Estimates for ideal, clean interfaces

CuZn(110) on B-ended ScB2(11−21) (aluminium diboride structure) by estimated r2SCAN+rVV10 (remark: this method has passed no lab check, and failed one on pairs that react) => work of separation 3.2 J/m²
trigonal Er2O2Se(01-11)/tetragonal ZrO2(001) interface by estimated r2SCAN+rVV10 => work of separation 1.26 J/m²
Pd(111) on HfSi2(101) (C49 structure) by estimated r2SCAN+rVV10 (remark: this method has passed no lab check, and failed one on pairs that react) => work of separation 4.18 J/m²
Pm-3n W(100) on I4/m Ti5Te4(100) by estimated r2SCAN+rVV10 => work of separation 1.87 J/m²
I-4 Ni3P(100) on Imma BaAg2(112) by estimated r2SCAN+rVV10 => work of separation 2.09 J/m²
orthorhombic CaAg(001)/orthorhombic RuB2(110) interface by estimated r2SCAN+rVV10 => work of separation 2.47 J/m²
orthorhombic Cu3Sn(001)/bcc V(100) interface by estimated r2SCAN+rVV10 => work of separation 3.21 J/m²
cubic SrHg(111)/4H SiC(11-20) interface by estimated r2SCAN+rVV10 (remark: this method failed a lab check: work of separation) => work of separation 1.83 J/m²
hexagonal Co(0001)/orthorhombic Cu3Sn(001) interface by estimated r2SCAN+rVV10 => work of separation 2.94 J/m²
cubic KTaO3(100)/tetragonal AlInAs2(001) [zincblende (100)] interface by estimated r2SCAN+rVV10 => work of separation 0.77 J/m²
cubic La(100)/orthorhombic VB(111) interface by estimated r2SCAN+rVV10 => work of separation 3.01 J/m²
orthorhombic InGaN2(100) [wurtzite (11-20)]/orthorhombic Ba3P4(010) interface by estimated r2SCAN+rVV10 => work of separation 1 J/m²
Pm-3m TmAu(100) on Fddd TiSi2(111) by estimated r2SCAN+rVV10 => work of separation 2.95 J/m²
P6/mmm MgB2(10-11) on Fd-3m YIr2(110) by estimated r2SCAN+rVV10 => work of separation 3.59 J/m²
Cmcm ScGe2(010) on Cmcm Pd3Te2(010) by estimated r2SCAN+rVV10 => work of separation 2.61 J/m²
hexagonal Zr(0001)/monoclinic LaTaO4(100) interface by estimated r2SCAN+rVV10 (remark: this method failed a lab check: work of separation) => work of separation 1.6 J/m²
tetragonal TiH2(101)/lorándite TlAsS2(001) interface by estimated r2SCAN+rVV10 (remark: this method failed a lab check: work of separation) => work of separation 0.8 J/m²
CrB-type NiB(010)/rhombohedral RbLaS2(10-14) interface by estimated r2SCAN+rVV10 (remark: this method failed a lab check: work of separation) => work of separation 0.79 J/m²
hexagonal ZrB2(0001)/InSe(0001) (P6_3/mmc) interface by estimated r2SCAN+rVV10 (remark: this method failed a lab check: work of separation) => work of separation 1.99 J/m²
tetragonal MnGa(001)/trigonal La2O2Se(0001) interface by estimated r2SCAN+rVV10 (remark: this method failed a lab check: work of separation) => work of separation 1.43 J/m²
hexagonal Co(0001)/cubic Cu3Au(110) interface by estimated r2SCAN+rVV10 => work of separation 2.99 J/m²
cubic ScS(100)/cubic InAs(110) interface by estimated r2SCAN+rVV10 (remark: this method failed a lab check: work of separation) => work of separation 0.74 J/m²
P-62m Pd2Si(0001) on I4/mmm Mn2Au(001) by estimated r2SCAN+rVV10 => work of separation 3.13 J/m²
cubic Ir(100)/tetragonal MnPd(101) interface by estimated r2SCAN+rVV10 => work of separation 4.63 J/m²